Machine-learning estimates for real and hypothetical materials (not first-principles results)

## C12H8I2P2O2 (space group P21/c)
ML-r²SCAN+rVV10 results
hole density of states mass: 6.3 m_e

## rhombohedral Mn2BMoO6 (space group R3)
ML-r²SCAN+U results
hole density of states mass: 8.3 m_e